Values estimated by a neural network for materials that may not exist

ML-HSE06 run on Rb2Li2SiO4(100) slab (P-1), from the bulk band edges finished: ionization potential = 4.51 eV
ML-r2SCAN run on Pt2AuZn6 (C2/m) finished: plasma energy ħω_p = 6.69 eV